1. Al(001)/polar orthorhombic hafnia-type ZrO2(210): ML-r²SCAN+rVV10 with HSE06 band edges electron barrier 1.34 eV
2. Sb(0001)/Li2CO3(001): ML-r²SCAN+rVV10 with HSE06 band edges electron barrier 4.08 eV
3. In(101)/Sr2TiO4(001): ML-r²SCAN+rVV10 with HSE06 band edges electron barrier 0.29 eV
4. TiN(001)/LaScO3(010): ML-r²SCAN+rVV10 with HSE06 band edges electron barrier 2.09 eV
5. Tl(0001)/ZnF2(100): ML-r²SCAN+rVV10 with HSE06 band edges electron barrier 0.25 eV
6. Os(0001)/KTaO3(110): ML-r²SCAN+rVV10 with HSE06 band edges electron barrier 0.00 eV
7. Ag(111)/Na2O(111): ML-r²SCAN+rVV10 with HSE06 band edges electron barrier 2.49 eV
8. Ga(010)/polar orthorhombic hafnia-type HfO2(100): ML-r²SCAN+rVV10 with HSE06 band edges electron barrier 1.76 eV
9. In(101) on LaScO3(100) (orthorhombic perovskite structure): ML-r²SCAN+rVV10 with HSE06 band edges electron barrier 2.09 eV
10. Pb(111) on GeO2(100) (rutile structure): ML-r²SCAN+rVV10 with HSE06 band edges electron barrier -0.32 eV
11. Cu(111)/LaScO3(001): ML-r²SCAN+rVV10 with HSE06 band edges electron barrier 2.49 eV
12. Bi(0001)/LaInO3(100): ML-r²SCAN+rVV10 with HSE06 band edges electron barrier 1.63 eV
13. In(101)/LaScO3(010): ML-r²SCAN+rVV10 with HSE06 band edges electron barrier 2.49 eV
14. Al(111) on LaScO3(100) (orthorhombic perovskite structure): ML-r²SCAN+rVV10 with HSE06 band edges electron barrier 1.70 eV
15. Y(0001)/CaF2(111): ML-r²SCAN+rVV10 with HSE06 band edges electron barrier 1.94 eV
16. Ag(001) on SiO2(0001) (quartz structure): ML-r²SCAN+rVV10 with HSE06 band edges electron barrier 1.93 eV